ML estimates for possibly hypothetical materials (not first-principles results).

Task: estimate the ML-HSE06 on a learned potential's paths result for copper diffusing interstitially in HgCu<sub>2</sub>O<sub>3</sub> (space group R-3m) (ion charge: 2, path: the easiest).
Answer: migration barrier 0.58 eV